In place of calculations or measurements, all entries below give a machine-learned model's estimate of what the named method would yield. Some random noise has been added.

System: Si containing a single Fe atom replacing Si and Be on the Si sublattice as nearest neighbours; functional: ML-predicted HSE06; pair stabilization energy (energy saved by combining two neutral defects into a neutral complex): about 0.76 eV.
The ML-predicted HSE06 neutral binding energy (referenced to the two isolated neutral defects, positive if pairing is favoured) for the Cu_Ce substitutional defect as a nearest neighbour of interstitial Ag in fluorite CeO2 is 4.1 eV.
Result for the H_Ge substitutional defect and the O_Ge substitutional defect on neighbouring sites in Ge (Fd-3m) (remark: all defects neutral), ML-predicted HSE06 level, binding energy: 1.8 eV.
Result for interstitial Cl attached to a vacancy whose nearest neighbours include two C in Si (Fd-3m), ML-predicted HSE06 level, interstitial binding energy (relative to the existing neutral cluster and a distant neutral interstitial, positive if bound): 4.87 eV.
What does ML-predicted HSE06 give for the neutral complex binding energy of N substituting for As and a vacant Al site on neighbouring sites in zinc-blende AlAs? about 0.8 eV.
Our ML-predicted HSE06 estimate of the binding energy (separated minus paired, all defects neutral) for substitutional H on the Te site immediately neighbouring Au at an interstitial site in zinc-blende CdTe is 1.7 eV.
Note on the 1NN complex of an extra C atom between lattice sites with an extra Hf atom between lattice sites in θ-Al2O3: pair binding strength (energy by which the neutral pair lies below its separate neutral constituents) with ML-predicted HSE06 is 5.3 eV.
The value we adopt for the ML-predicted HSE06 binding energy (separated minus paired, all defects neutral) of a complex of Zn substituting for Ga and an extra Pd atom between lattice sites at nearest-neighbour separation in GaP (F-43m) is 1.7 eV.
ML-predicted r2SCAN best-site segregation energy (interface minus semiconductor interior) for B occupying one Si site at the boundary between Si(110) and a film of Ga (remark: an idealized interface): -0.6 eV.
The pair binding energy obtained with ML-predicted HSE06 for the nearest-neighbour configuration of the Fe_i defect and substitutional W on the Sc site in Sc2O3 (Ia-3) (remark: all defects neutral) is about 0.8 eV.
ML-predicted HSE06 puts the defect-pair binding energy (all species neutral, positive for attraction) for an interstitial Ti atom trapped at a vacant O site in HfO2 (P21/c) at about 1.0 eV.
Q: What is the ML-predicted r2SCAN energy of segregation (dopant at the optimal interface site minus dopant in the semiconductor) for VN on Si(110) with an interstitial F atom at the interface (remark: an idealized interface)? A: about -1.31 eV.
[ML-predicted HSE06] The binding energy for a complex of a single Cl atom replacing O and P on the O sublattice at nearest-neighbour separation in fluorite CeO2 (remark: all defects neutral) is 2.1 eV.
[ML-predicted HSE06] The pair binding energy (neutral charge states, negative if unbound) for a pair of adjacent defects in InGaZnO4 comprising substitutional As on the O site and one Ta atom in place of a host In atom is 1.5 eV.
For the dopant segregation energy (best interface site relative to the semiconductor interior, negative if the interface is preferred) for an interface between VSi2 and Ge(111) containing an extra F atom between lattice sites (remark: an idealized interface), the ML-predicted r2SCAN value is -1.09 eV.
[ML-predicted HSE06] The defect binding energy (pair and separate parts all uncharged, positive means bound) for one Zn atom in an interstitial position next to C occupying one O site in CeO2 (Fm-3m) is about 2.50 eV.
With ML-predicted HSE06, the neutral-state binding energy for Br occupying one O site and F at a site normally held by O side by side in Ga2O3 is -0.7 eV.
